- interface of KNbxSb1−xO3 (x = 0.5) with BaxPb1−xSnO3 (x = 0.5), (001) orientation, at the in-plane lattice constant of PbHf0.75Sn0.25O3: an ML model of a dielectric-dependent hybrid + spin-orbit coupling (remark: this method failed a lab check) conduction band offset of Ba0.5Pb0.5SnO3 with respect to KNb0.5Sb0.5O3 -0.86 eV
- SrTiO3/Sr0.5Pb0.5Sn0.75Ge0.25O3 on SrTiO3(001): an ML model of a dielectric-dependent hybrid + spin-orbit coupling (remark: this method failed a lab check) conduction band offset of Sr0.5Pb0.5Sn0.75Ge0.25O3 with respect to SrTiO3 -0.15 eV
- interface of BaxPb1−xHfO3 (x = 0.5) with CaZrxSn1−xO3 (x = 0.5), (001) orientation, at the in-plane lattice constant of PbSnO3: an ML model of a dielectric-dependent hybrid + spin-orbit coupling (remark: this method failed a lab check) conduction band offset of CaZr0.5Sn0.5O3 with respect to Ba0.5Pb0.5HfO3 1.32 eV
- interface of KNbxSb1−xO3 (x = 0.25) with YxBi1−xScO3 (x = 0.5), (001) orientation, at the in-plane lattice constant of SrZr0.75Sn0.25O3: an ML model of a dielectric-dependent hybrid + spin-orbit coupling (remark: this method failed a lab check) conduction band offset of Y0.5Bi0.5ScO3 with respect to KNb0.25Sb0.75O3 2.68 eV
- interface of PbHfxSn1−xO3 (x = 0.75) with PbHfxSn1−xO3 (x = 0.25), (001) orientation, at the in-plane lattice constant of BiScO3: an ML model of a dielectric-dependent hybrid + spin-orbit coupling (remark: this method failed a lab check) conduction band offset of PbHf0.25Sn0.75O3 with respect to PbHf0.75Sn0.25O3 -0.09 eV
- interface of β-AlInxGa1−xO3 (x = 0.25) with β-(AlxGa1−x)2O3 (x = 0.75), (001) orientation, at the in-plane lattice constant of β-Al0.25In0.25Ga1.5O3: an ML model of a dielectric-dependent hybrid + spin-orbit coupling (remark: this method failed a lab check) conduction band offset of β-Al1.5Ga0.5O3 with respect to β-AlIn0.25Ga0.75O3 0.67 eV
- interface of β-(AlxGa1−x)2O3 (x = 0.375) with β-Al0.75In0.5Ga0.75O3, (010) orientation, at the in-plane lattice constant of β-In0.25Ga1.75O3: an ML model of a dielectric-dependent hybrid + spin-orbit coupling (remark: this method failed a lab check) conduction band offset of β-Al0.75In0.5Ga0.75O3 with respect to β-Al0.75Ga1.25O3 -0.68 eV
- interface of SrSnO3 with KTaO3, (001) orientation, at the in-plane lattice constant of SrTiO3: an ML model of a dielectric-dependent hybrid + spin-orbit coupling (remark: this method failed a lab check) conduction band offset of KTaO3 with respect to SrSnO3 -0.50 eV
- interface of β-(InxGa1−x)2O3 (x = 0.125) with β-(AlxIn1−x)2O3 (x = 0.75), (010) orientation, at the in-plane lattice constant of β-Ga2O3: an ML model of a dielectric-dependent hybrid + spin-orbit coupling (remark: this method failed a lab check) conduction band offset of β-Al1.5In0.5O3 with respect to β-In0.25Ga1.75O3 1.05 eV
- interface of PbHfO3 with LaxY1−xScO3 (x = 0.5), (001) orientation, at the in-plane lattice constant of Ba0.5Ca0.5HfO3: an ML model of a dielectric-dependent hybrid + spin-orbit coupling (remark: this method failed a lab check) conduction band offset of La0.5Y0.5ScO3 with respect to PbHfO3 2.03 eV
- interface of LaScxIn1−xO3 (x = 0.75) with LaScO3, (001) orientation, at the in-plane lattice constant of LaSc0.5In0.5O3: an ML model of a dielectric-dependent hybrid + spin-orbit coupling (remark: this method failed a lab check) conduction band offset of LaScO3 with respect to LaSc0.75In0.25O3 -0.23 eV
- CaZr0.5Sn0.5O3/CaZrO3 on LaGaO3(001): an ML model of a dielectric-dependent hybrid + spin-orbit coupling (remark: this method failed a lab check) conduction band offset of CaZrO3 with respect to CaZr0.5Sn0.5O3 -0.37 eV
- interface of KxNa1−xNbO3 (x = 0.5) with YScO3, (001) orientation, at the in-plane lattice constant of SrTiO3: an ML model of a dielectric-dependent hybrid + spin-orbit coupling (remark: this method failed a lab check) conduction band offset of YScO3 with respect to K0.5Na0.5NbO3 3.73 eV
- interface of BaxPb1−xZrO3 (x = 0.5) with KTaxNb1−xO3 (x = 0.25), (001) orientation, at the in-plane lattice constant of LaScO3: an ML model of a dielectric-dependent hybrid + spin-orbit coupling (remark: this method failed a lab check) conduction band offset of KTa0.25Nb0.75O3 with respect to Ba0.5Pb0.5ZrO3 -1.72 eV
- interface of β-(InxGa1−x)2O3 (x = 0.25) with β-AlInxGa1−xO3 (x = 0.25), (−201) orientation, at the in-plane lattice constant of β-In0.25Ga1.75O3: an ML model of a dielectric-dependent hybrid + spin-orbit coupling (remark: this method failed a lab check) conduction band offset of β-AlIn0.25Ga0.75O3 with respect to β-In0.5Ga1.5O3 0.69 eV
- interface of SrSnO3 with BaxCa1−xHfO3 (x = 0.5), (001) orientation, at the in-plane lattice constant of PbHfO3: an ML model of a dielectric-dependent hybrid + spin-orbit coupling (remark: this method failed a lab check) conduction band offset of Ba0.5Ca0.5HfO3 with respect to SrSnO3 2.13 eV
- interface of LaScO3 with YInO3, (001) orientation, at the in-plane lattice constant of LaAl0.25Y0.75O3: an ML model of a dielectric-dependent hybrid + spin-orbit coupling (remark: this method failed a lab check) conduction band offset of YInO3 with respect to LaScO3 -1.37 eV
- interface of NaSbO3 with SrZrxTi1−xO3 (x = 0.25), (001) orientation, at the in-plane lattice constant of SrTiO3: an ML model of a dielectric-dependent hybrid + spin-orbit coupling (remark: this method failed a lab check) conduction band offset of SrZr0.25Ti0.75O3 with respect to NaSbO3 1.33 eV
- interface of β-Ga2O3 with β-Al0.75In0.5Ga0.75O3, (001) orientation, at the in-plane lattice constant of β-Al0.75Ga1.25O3: an ML model of a dielectric-dependent hybrid + spin-orbit coupling (remark: this method failed a lab check) conduction band offset of β-Al0.75In0.5Ga0.75O3 with respect to β-Ga2O3 -0.02 eV
- interface of SrSnO3 with LaGaxSc1−xO3 (x = 0.25), (001) orientation, at the in-plane lattice constant of SrTiO3: an ML model of a dielectric-dependent hybrid + spin-orbit coupling (remark: this method failed a lab check) conduction band offset of LaGa0.25Sc0.75O3 with respect to SrSnO3 2.53 eV
- SrHfO3/Sr0.5Pb0.5SnO3 on LaYO3(001): an ML model of a dielectric-dependent hybrid + spin-orbit coupling (remark: this method failed a lab check) conduction band offset of Sr0.5Pb0.5SnO3 with respect to SrHfO3 -2.48 eV
- interface of SrHfO3 with KTaO3, (001) orientation, at the in-plane lattice constant of SrTiO3: an ML model of a dielectric-dependent hybrid + spin-orbit coupling (remark: this method failed a lab check) conduction band offset of KTaO3 with respect to SrHfO3 -2.43 eV
- interface of KTaxSb1−xO3 (x = 0.5) with SrTiO3, (001) orientation, at the in-plane lattice constant of La0.5Y0.5Ga0.25Sc0.75O3: an ML model of a dielectric-dependent hybrid + spin-orbit coupling (remark: this method failed a lab check) conduction band offset of SrTiO3 with respect to KTa0.5Sb0.5O3 -0.88 eV
- interface of SrZrO3 with LaAlxSc1−xO3 (x = 0.5), (001) orientation, at the in-plane lattice constant of NdScO3: an ML model of a dielectric-dependent hybrid + spin-orbit coupling (remark: this method failed a lab check) conduction band offset of LaAl0.5Sc0.5O3 with respect to SrZrO3 0.84 eV